Approximate values from a learned model for possibly hypothetical materials (not first-principles results).

## lithium lanthanum ruthenium sulfide LiLa2RuS6 [P21/c, #14], Vac_S^{0} center, μ_S at the S-rich limit
ML-PBEsol results
formation energy E_f: 1.24 eV

## intermetallic LiScAg2 [Fm-3m, #225], Vac_Sc^{0} center, μ_Sc at the Sc-rich limit
ML-r²SCAN results
formation energy E_f: 1.75 eV

## Sr2MgHgAs2Se [P2/m, #10], Vac_Se^{0} center, μ_Se at the Se-rich limit
ML-r²SCAN results
formation energy E_f: 4.78 eV

## Ni3(PO4)2 [Cmce], neutral O vacancy, O-rich
ML-r2SCAN+U results
formation energy E_f: 4.90 eV